Estimates for ideal, clean interfaces

Task: estimate the surrogate r2SCAN+rVV10 result for I4/mmm VNi3(112) on Pnma TcP3(100) (remark: this method failed a lab check: work of separation).
Answer: work of separation (WoS) 3.58 J/m^2

Q: What does surrogate r2SCAN+rVV10 give for cubic GaN(110) covered by cubic ScPtSb(110)?
A: The work of separation (WoS) is 2 J/m^2.

Task: estimate the surrogate r2SCAN+rVV10 result for rhombohedral NaYS2(0001) covered by monoclinic Pt6Si5(001) (remark: this method failed a lab check: work of separation).
Answer: work of separation (WoS) 0.56 J/m^2

Q: What does surrogate r2SCAN+rVV10 give for TaN(11-20) (P-6m2) covered by cubic TmAu(111)?
A: The work of separation (WoS) is 3.17 J/m^2.

Task: estimate the surrogate r2SCAN+rVV10 result for rhombohedral RbNdSe2(10-11) covered by hexagonal Pt2Ge(10-10) (remark: this method failed a lab check: work of separation).
Answer: work of separation (WoS) 0.95 J/m^2

Task: estimate the surrogate r2SCAN+rVV10 result for rhombohedral Bi2Te2Se(0001) covered by CsCl-type ThTe(100) (remark: this method failed a lab check: work of separation).
Answer: work of separation (WoS) 2.77 J/m^2

Q: What does surrogate r2SCAN+rVV10 give for orthorhombic TaVO5(100) covered by η′-Cu6Sn5(001) (remark: this method failed a lab check: work of separation)?
A: The work of separation (WoS) is 0.55 J/m^2.

Q: What does surrogate r2SCAN+rVV10 give for orthorhombic Si2N2O(100) covered by rhombohedral Zr3O(0001) (remark: this method failed a lab check: work of separation)?
A: The work of separation (WoS) is 4.02 J/m^2.

Q: What does surrogate r2SCAN+rVV10 give for R-3m Y2C(0001) on Pnnm Pd2B(010)?
A: The work of separation (WoS) is 3.09 J/m^2.

Q: What does surrogate r2SCAN+rVV10 give for bcc Li(100) covered by B2 HoRh(110)?
A: The work of separation (WoS) is 1.67 J/m^2.

Q: What does surrogate r2SCAN+rVV10 give for I4/mmm WSi2(110) on I222 Ag2BaSnS4(010) (remark: this method failed a lab check: work of separation)?
A: The work of separation (WoS) is 1.3 J/m^2.

Q: What does surrogate r2SCAN+rVV10 give for Fd-3m ScNi2(111) on P63/mmc Li3As(0001) (remark: this method failed a lab check: work of separation)?
A: The work of separation (WoS) is 1.71 J/m^2.

Q: What does surrogate r2SCAN+rVV10 give for trigonal Pr2O2Se(01-11) covered by cubic ScSb(100) (remark: this method failed a lab check: work of separation)?
A: The work of separation (WoS) is 0.97 J/m^2.

Q: What does surrogate r2SCAN+rVV10 give for I4/mmm Pt2Si(100) on P63/mmc Zr(10-11)?
A: The work of separation (WoS) is 4.32 J/m^2.

Q: What does surrogate r2SCAN+rVV10 give for monoclinic MoO2(100) covered by D0a TaNi3(100)?
A: The work of separation (WoS) is 2.54 J/m^2.

Q: What does surrogate r2SCAN+rVV10 give for fcc Au(100) covered by orthorhombic HfSi2(010)?
A: The work of separation (WoS) is 2.99 J/m^2.

Task: estimate the surrogate r2SCAN+rVV10 result for trigonal BaMg2As2(0001) covered by rhombohedral Bi4Te3(10-14).
Answer: work of separation (WoS) 0.67 J/m^2

Q: What does surrogate r2SCAN+rVV10 give for tetragonal Ga2AsP(100) [zincblende (110)] covered by TaN(10-11) (P-62m) (remark: this method failed a lab check: work of separation)?
A: The work of separation (WoS) is 1.84 J/m^2.

Task: estimate the surrogate r2SCAN+rVV10 result for Pm-3m TmMg(100) on Pnma Pd3B(001).
Answer: work of separation (WoS) 3.72 J/m^2

Q: What does surrogate r2SCAN+rVV10 give for TiSi2(010) (Fddd) covered by bcc V(110)?
A: The work of separation (WoS) is 3.95 J/m^2.

Task: estimate the surrogate r2SCAN+rVV10 result for monoclinic HfS3(001) covered by pyrite-type PtAs2(110).
Answer: work of separation (WoS) 0.4 J/m^2

Q: What does surrogate r2SCAN+rVV10 give for bcc Na(110) covered by hexagonal Tb(10-10)?
A: The work of separation (WoS) is 0.86 J/m^2.

Task: estimate the surrogate r2SCAN+rVV10 result for Pnma PdGe(101) on P42/mnm MgF2(110) (remark: this method failed a lab check: work of separation).
Answer: work of separation (WoS) 0.49 J/m^2

Task: estimate the surrogate r2SCAN+rVV10 result for P63/mmc CrSb(10-10) on P6/mmm LaCu2(10-11).
Answer: work of separation (WoS) 1.88 J/m^2

Q: What does surrogate r2SCAN+rVV10 give for orthorhombic Zn2SnO4(001) [spinel (100)] covered by fcc Cu(110) (remark: this method failed a lab check: work of separation)?
A: The work of separation (WoS) is 1.8 J/m^2.

Task: estimate the surrogate r2SCAN+rVV10 result for I4/m Ba2CaWO6(110) on Im-3 IrP3(100).
Answer: work of separation (WoS) 1.38 J/m^2

Q: What does surrogate r2SCAN+rVV10 give for Fm-3m ZrN(100) on P63/m LaBr3(11-20) (remark: this method failed a lab check: work of separation)?
A: The work of separation (WoS) is 0.8 J/m^2.

Q: What does surrogate r2SCAN+rVV10 give for hexagonal WSe2(0001) covered by cubic KZnF3(100)?
A: The work of separation (WoS) is 0.38 J/m^2.

Q: What does surrogate r2SCAN+rVV10 give for F-43m GaN(110) on R-3m TlSbTe2(0001)?
A: The work of separation (WoS) is 0.55 J/m^2.

Q: What does surrogate r2SCAN+rVV10 give for Pm-3m BaNbO3(100) on Cmcm ZrSi2(001)?
A: The work of separation (WoS) is 1.63 J/m^2.

Task: estimate the surrogate r2SCAN+rVV10 result for Ir(111) in contact with MoB(112) (remark: this method has passed no lab check, and failed one on pairs that react).
Answer: interfacial cleavage energy 4.97 J/m^2

Task: estimate the surrogate r2SCAN+rVV10 result for L12 CuAu3(110) covered by WC-type MoP(10-10).
Answer: work of separation (WoS) 2.21 J/m^2